# Learned estimates of DFT results for known or invented materials (not first-principles results)

Rb2Cd4Pb3C2O15 (C2/c) by ML-r2SCAN (remark: without LO-TO splitting) → highest-frequency Γ mode without LO–TO splitting 1425 1/cm
non-crystalline silicon hafnium bismuth oxynitride (Hf/(Si+Hf+Bi) = 0.33, Bi/(Si+Hf+Bi) = 0.09, N/(N+O) = 0.5) by ML-r2SCAN+rVV10 (remark: a learned potential made the glass) → energy of formation -2.11 eV per atom
Ni (111) coating on thortveitite-type Sc2Si2O7 (111) by ML-r2SCAN+rVV10 with HSE06 band edges → n-type Schottky barrier height 2.29 eV
Sc2C (0001) on RuAs2 (010) by ML-r2SCAN+rVV10 (remark: this method failed a lab check) → ideal work of separation 3.08 J/m^2
Ti3Mn/a-Al2O3 by ML-r2SCAN (remark: a learned potential made the glass) → work of separation with slabs frozen at the interface geometry 3.69 J/m^2
non-crystalline Nb0.61Y0.3La0.09O2.11 by ML-r2SCAN+rVV10 (remark: a learned potential made the glass) → ρ 5.03 g/cm3
strontium platinum tungsten oxide SrPtWO6 (P312), (0001) surface plane, from the bulk band edges by ML-r2SCAN → ionisation energy 3.89 eV
amorphous Hf58Zr30Al12 oxide by ML-r2SCAN with HSE06's shift (remark: a learned potential made the glass; this method failed a lab check) → estimated E_Tauc 5.31 eV
junction between AgNbO3 and SrSn0.75Hf0.25O3, pseudomorphic on KTaO3(001) by an ML model of a dielectric-dependent hybrid with spin–orbit coupling (remark: this method failed a lab check) → VBM of AgNbO3 relative to SrHf0.25Sn0.75O3 1.42 eV
KI (100)/ScAl3N4 (010) [wurtzite (11-20)] heterostructure by ML-r2SCAN+rVV10 with HSE06 band edges → VBM of KI relative to ScAl3N4 -0.52 eV
InP/ZnTe on MgTe(110) by ML-HSE06 with spin–orbit coupling (remark: this method failed a lab check) → VBM of InP relative to ZnTe -0.05 eV
K2ZnSiSe4 (Fddd), (001) surface, from the bulk band edges by ML-HSE06 → ionisation energy 5.34 eV